Output of a DFT surrogate for real and hypothetical materials:

* Ir9Pt2Ag [P4/mmm]: ML-DFT-r2SCAN ρ 19.5 g/cm3